Machine-learning estimates, not calculations

[surrogate HSE06] diamond-cubic Ge (Fd-3m), Te_Ge-Cl_i pair: defect-pair binding energy for Te_Ge(+2) + Cl_i(+1) → Te_Ge–Cl_i(+3) = -0.48 eV
[surrogate HSE06] monoclinic HfO2 (P21/c), Ca_Hf-Fe_i pair: equilibrium binding energy at mid-gap = 0.97 eV
[ML-estimated HSE06] ceria (CeO2) (Fm-3m), Cl occupying one O site and the V_Ce defect on neighbouring sites (remark: shallow levels aren't counted): transition level above valence band (+1/0) = 1.24 eV
[ML-estimated HSE06] θ-Al2O3, Mg in place of one Al atom paired with interstitial Cu: binding energy, neutral complex from neutral partners = 6.53 eV
[ML-estimated HSE06] Cu2O (Pn-3m), F migration by the interstitial mechanism, cuprite, charge +1: energy barrier for diffusion (excluding formation) = 1.4 eV
[ML-estimated HSE06] GaN, N-site Te with an adjacent N vacancy in charge state +2, wurtzite: migration barrier = 4.45 eV
[estimated HSE06] zinc-blende InP, Mn-on-In substitution adjacent to F at a site normally held by P: energy gain upon F_P(0) + Mn_In(-1) → F_P–Mn_In(-1) = 0.61 eV
[ML-HSE06] 4H-SiC, Ti_Si substitution next to an extra, interstitial Li atom (remark: shallow levels aren't counted): +1/0 level, VBM-referenced = 2.36 eV